Surrogate-model predictions for real and hypothetical materials.

Task: estimate the ML-r²SCAN result for ScY3C2Se2 [C2/m].
Answer: VLT (10 nm film) 45.1 %

Task: estimate the ML-r²SCAN+rVV10 result for AgMgGaTe3 [C222_1].
Answer: cohesive energy E_c 3.08 eV per atom

Task: estimate the ML-r²SCAN result for FeMnB [P-62m].
Answer: lowest unscreened intraband plasma energy over electric-field directions 3.22 eV

Task: estimate the ML-r²SCAN result for Ba2Pd3AuSn4 [P-4m2].
Answer: resistivity × MFP, worst axis 36.0 ×10⁻¹⁶ Ω m²

Q: What does ML-r²SCAN+rVV10 give for Ga2S3 [P42/n]?
A: The ρ is 3.43 g/cm³.

Q: What does ML-r²SCAN give for Lu3TiFe8 [R3m]?
A: The longitudinal sound velocity v_L is 4.75 km/s.

Q: What does ML-r²SCAN give for La3Mg7In4 [C2/m]?
A: The maximum plasma energy ħω_p is 2.80 eV.

Task: estimate the ML-r²SCAN result for AcV2As2 [P4/nmm].
Answer: Im ε_inter at ħω = 0.5 eV 27.4

Q: What does ML-r²SCAN with spin–orbit coupling give for C7H8AgCo3O4 [P-1]?
A: The conduction-band spin splitting is 0.0 meV.

Task: estimate the ML-r²SCAN result for Sr2PO3N [Pnma].
Answer: lateral contraction ratio ν 0.270

Task: estimate the ML-r²SCANh, of the electrons alone, at long wavelengths result for Cd4Se3S [P-43m].
Answer: birefringence magnitude 0.000

Q: What does ML-r²SCAN give for La4GaSb [C2/c]?
A: The Θ_D is 186 K.

Q: What does ML-r²SCAN give for Rb3IO5 [Cmcm]?
A: The electron polaron binding energy is 143 meV.

Task: estimate the ML-PBEsol result for YPd5Te2 [P6_3/mcm].
Answer: ρ 9.7 g/cm³

Q: What does ML-r²SCAN+rVV10 give for Sc6Bi2As3Te [Amm2]?
A: The resistivity–mean free path product (ρλ) is 33.6 ×10⁻¹⁶ Ω m².

Task: estimate the ML-r²SCAN result for LiTa2AgW2O12 [P2/m].
Answer: average speed of sound 2.82 km/s

Task: estimate the ML-r²SCAN result for AgMgP3O9 [P-6c2].
Answer: largest shear piezoelectric strain coefficient 1.59 pC/N

Task: estimate the ML-r²SCAN result for Ba2RhAuZn6 [Fm-3m].
Answer: Im ε_inter at ħω = 1 eV 10.1

Task: estimate the ML-r²SCAN result for Na2MnNb6Cl18 [R-3] (at T = 300 K).
Answer: four-phonon percentage of the total scattering rate of heat-carrying phonons 10.6

Task: estimate the ML-r²SCAN with HSE06 band edges result for yttrium-site scandium in Ca2Y2Hf2O9 [Pbcn] (remark: further charges may be stable).
Answer: acceptor level (0/−) below E_c 0.65 eV

Q: What does ML-r²SCAN+U give for Ba3Y3Fe3CoO13 [P4/mmm]?
A: The lateral contraction ratio ν is 0.278.

Q: What does ML-r²SCAN+rVV10 give for Co(Sb4H6N8)(N3)2 [P-1]?
A: The magnon band width is 8.2 meV.

Q: What does ML-r²SCAN+rVV10 shifted to the HSE06 gap give for HgAl2Se4 [I-4]?
A: The α at 589 nm (direct transitions only) is 0.0 per μm.

Q: What does ML-r²SCAN give for Ag5Zn6Ga [Immm]?
A: The spectral reflectance R(λ) at 550 nm is 76.9 %.

Q: What does ML-r²SCAN+rVV10 give for Er5C2Br9 [P21/c]?
A: The mean atomic volume is 26.8 Å³/atom.

Q: What does ML-r²SCAN give for S3Nb3Sb2 [Pmm2]?
A: The ρ is 6.38 g/cm³.

Task: estimate the ML-r²SCAN+U shifted to the HSE06 gap result for Ni3SnO5 [P2_1/c].
Answer: maximum theoretical PV efficiency for a 0.5-micrometer-thick absorber (direct absorption only) 0.7 %

Q: What does ML-r²SCAN give for NaReSiO6(102) [P2_1]?
A: The occupied surface-state level above the bulk VBM is 0.67 eV.

Q: What does ML-DD-r²SCANH with spin-orbit coupling give for Be8Mo8O31(O2) [P1]?
A: The excess of the smallest direct bandgap over the fundamental bandgap at the DD-r2SCANH level is 0.013 eV.

Q: What does ML-r²SCAN give for Zr3Mn2Ni [P4/mmm]?
A: The σ_abs/V for a small spherical nanoparticle in water at λ = 700–1350 nm is 5.03 μm²/μm³.

Q: What does ML-r²SCAN+rVV10 shifted to the HSE06 gap give for MgCdAsCl [I212121]?
A: The direct absorption onset at α = 10 μm⁻¹ is 3.20 eV.

Q: What does ML-r²SCAN give for Sc2Ga [Pnma]?
A: The plasmonic quality factor −ε_1/ε_2 at 633 nm is 0.05.